Rough figures, taken from calculations and perturbed at random.

Density functional theory with approximate HSE06 puts the E$_{seg}$ (from bulk Si) for Pb substituting for Ge or Si at the Ge/Si(111) heterointerface (1.95×10¹⁴ per cm²) at about -0.08 eV.
Note on Si substituting for Al or Ga at the AlAs/GaAs(001) interface (0.78×10¹⁴ per cm²): segregation energy from bulk AlAs with approximate r²SCAN is -0.05 eV.
With the approximate r²SCAN functional, the segregation energy from bulk GaAs for C in place of As at the interface of Al0.25Ga0.75As on GaAs(001) (1.56×10¹⁴ per cm²) works out to -0.1 eV.
The approximate r²SCAN segregation energy from bulk Al$_{0.5}$Ga$_{0.5}$As for Mg substituting for Al or Ga at the Al$_{0.5}$Ga$_{0.5}$As/GaAs(001) interface (1.56×10¹⁴ per cm²) is 0.0 eV.
Using approximate HSE06, we find that the E$_{seg}$ (from bulk Si) for Li as an interstitial at the interface of Si0.5Ge0.5 on Si(001) (1.69×10¹⁴ per cm²) (remark: the alloy is an ordered stand-in) is about 0.0 eV.
The approximate HSE06 prediction for the E$_{seg}$ (from bulk Si) of Al in place of Ge or Si at the interface of Si0.5Ge0.5 on Si(110) (1.19×10¹⁴ per cm²) (remark: the alloy is an ordered stand-in) is about -0.4 eV.
Approximate HSE06 | Mn in place of Al or Ga at the interface of Al0.25Ga0.75N on GaN(0001) (2.85×10¹⁴ per cm²) | segregation energy from bulk GaN | -0.02 eV
